None of the values below was calculated or measured; each is a machine-learned estimate of what the named method would yield. Some random noise has been added.

Next is F on Se's site next to Sn on Zn's site in zinc-blende ZnSe (F-43m), where ML-predicted HSE06 hybrid DFT puts the complex binding energy (neutral pair from neutral constituents, isolated defects minus complex) at about 2.1 eV.
Applied to the Sr–Re complex (Sr_Hf–Re_Zr) in ordered Hf₀.₅Zr₀.₅O₂ (Pc, no. 7, chemically ordered alloy), ML-predicted HSE06 hybrid DFT gives the pair binding energy (neutral pair from neutral constituents, positive if bound) as 1.9 eV.
ML-predicted HSE06 hybrid DFT predicts the association energy for neutral defects (isolated defects minus complex) for the (Cr_i–Sc_B) defect complex in cubic BAs to be about 1.5 eV.
The Eb (neutral defects, positive means attraction) for a selenium–fluorine defect pair (Se_O–F_i) in tetragonal SrTiO3, according to ML-predicted HSE06 hybrid DFT, is 0.38 eV.
[ML-predicted HSE06 hybrid DFT] The pairing energy for neutral pair from neutral constituents (> 0 is attractive) for Au on Si's site next to interstitial Fe in HfSiO4 (I41/amd) is 5.7 eV.
In ML-predicted HSE06 hybrid DFT, the binding energy (positive if they attract) (between neutral defects) associated with the complex formed by N on the O site and Al on the In site (N(O)–Al(In)) in cubic In2O3 is -0.2 eV.
